amorphous tin-germanium-antimony (8 at.% Sn, 23 at.% Ge and 69 at.% Sb); ML-r2SCAN+rVV10 (remark: a learned potential made the glass); E_form 0.14 eV/atom
amorphous Al61Ca20Si19 oxynitride with 17% N; ML-r2SCAN+rVV10 (remark: a learned potential made the glass); E_form -2.87 eV/atom
amorphous Pd65Ge18Ta14Nb3 oxide; ML-r2SCAN+rVV10 (remark: a learned potential made the glass); E_form -1.57 eV/atom
amorphous tantalum-germanium-selenium-sulfur (7 at.% Ta, 45 at.% Ge, 39 at.% Se and 9 at.% S); ML-r2SCAN+rVV10 (remark: a learned potential made the glass); E_form -0.20 eV/atom
amorphous Si23Sb20Te57; ML-r2SCAN+rVV10 (remark: a learned potential made the glass); E_form 0.03 eV/atom
amorphous Na41Zr31La17Al11 oxide; ML-r2SCAN+rVV10 (remark: a learned potential made the glass); E_form -3.13 eV/atom
amorphous Al53Ge47 oxynitride with 35% N; ML-r2SCAN+rVV10 (remark: a learned potential made the glass); E_form -1.87 eV/atom
amorphous iron-cobalt-zirconium-tellurium (65 at.% Fe, 17 at.% Co, 9 at.% Zr and 9 at.% Te); ML-r²SCAN (remark: a learned potential made the glass); E_form 0.03 eV/atom
amorphous titanium-indium (83 at.% Ti and 17 at.% In); ML-r2SCAN+rVV10 (remark: a learned potential made the glass); E_form 0.03 eV/atom
amorphous Zr21.8Bi11.3Te2.1O64.8; ML-r2SCAN+rVV10 (remark: a learned potential made the glass); E_form -2.83 eV/atom
amorphous Hf27.1Al13.4O29.7N29.7; ML-r2SCAN+rVV10 (remark: a learned potential made the glass); E_form -2.54 eV/atom
amorphous In76W19Ga5 oxide; ML-r2SCAN+rVV10 (remark: a learned potential made the glass); E_form -1.92 eV/atom
amorphous Al22.1Zr13.6Y3.8La3O31N26.4; ML-r2SCAN+rVV10 (remark: a learned potential made the glass); E_form -2.51 eV/atom
amorphous iron-silicon-boron (45 at.% Fe, 32 at.% Si and 23 at.% B); ML-r²SCAN (remark: a learned potential made the glass); E_form 0.01 eV/atom
amorphous Si89Ca11 oxynitride with 7% N; ML-r2SCAN+rVV10 (remark: a learned potential made the glass); E_form -2.84 eV/atom
amorphous Zr63Ga37 oxide; ML-r2SCAN+rVV10 (remark: a learned potential made the glass); E_form -3.11 eV/atom
amorphous lanthanum-nitrogen-hydrogen (84 at.% La, 8 at.% N and 8 at.% H, ρ = 2.501 g/cm³); ML-r2SCAN+rVV10 (remark: a learned potential made the glass); E_form -0.14 eV/atom
amorphous Sr44N40C16 at 2.445 g/cm³; ML-r2SCAN+rVV10 (remark: a learned potential made the glass); E_form -0.82 eV/atom
amorphous La84Hf16 oxide; ML-r2SCAN+rVV10 (remark: a learned potential made the glass); E_form -3.71 eV/atom
amorphous germanium-arsenic-selenium (34 at.% Ge, 18 at.% As and 48 at.% Se); ML-r2SCAN+rVV10 (remark: a learned potential made the glass); E_form -0.10 eV/atom
amorphous germanium-arsenic-tellurium (22 at.% Ge, 40 at.% As and 38 at.% Te); ML-r2SCAN+rVV10 (remark: a learned potential made the glass); E_form 0.09 eV/atom
amorphous Si72Ta28 oxide; ML-r2SCAN+rVV10 (remark: a learned potential made the glass); E_form -2.97 eV/atom
amorphous zirconium-nickel-aluminum (57 at.% Zr, 33 at.% Ni and 10 at.% Al); ML-r²SCAN (remark: a learned potential made the glass); E_form -0.27 eV/atom
amorphous Al19.3La16.5Si3.5O60.7; ML-r2SCAN+rVV10 (remark: a learned potential made the glass); E_form -3.46 eV/atom
amorphous Bi72Si28 oxide; ML-r2SCAN+rVV10 (remark: a learned potential made the glass); E_form -1.86 eV/atom
amorphous nickel-niobium-boron (77 at.% Ni, 12 at.% Nb and 11 at.% B); ML-r²SCAN (remark: a learned potential made the glass); E_form -0.08 eV/atom
amorphous arsenic-tellurium-sulfur (12 at.% As, 61 at.% Te and 27 at.% S); ML-r2SCAN+rVV10 (remark: a learned potential made the glass); E_form 0.10 eV/atom
amorphous arsenic-antimony-selenium (22 at.% As, 12 at.% Sb and 66 at.% Se); ML-r2SCAN+rVV10 (remark: a learned potential made the glass); E_form -0.06 eV/atom
amorphous aluminum-cobalt-nitrogen-hydrogen (50 at.% Al, 14 at.% Co, 26 at.% N and 10 at.% H, ρ = 2.811 g/cm³); ML-r2SCAN+rVV10 (remark: a learned potential made the glass); E_form -0.65 eV/atom
amorphous gallium-niobium-tellurium-selenium (15 at.% Ga, 9 at.% Nb, 44 at.% Te and 32 at.% Se); ML-r2SCAN+rVV10 (remark: a learned potential made the glass); E_form -0.28 eV/atom
amorphous B<sub>2</sub>O<sub>3</sub>-Nb<sub>2</sub>O<sub>5</sub> (molar ratio 63:37); ML-r2SCAN+rVV10 (remark: a learned potential made the glass); E_form -2.63 eV/atom
amorphous Zn38.2Te4.1Si3.7O53.9; ML-r2SCAN+rVV10 (remark: a learned potential made the glass); E_form -1.73 eV/atom